Predictions of a model fitted to DFT for known or invented materials (not first-principles results).

Q: What does ML-DFT-r2SCAN give for Ga3Al2As3S3 (Pmm2)?
A: The largest squared electromechanical coupling factor for thickness-shear vibration is 2.0 %.

Q: What does ML-DFT-r2SCAN give for HgP2 (Pna21)?
A: The largest squared electromechanical coupling factor for thickness-shear vibration is 0.3 %.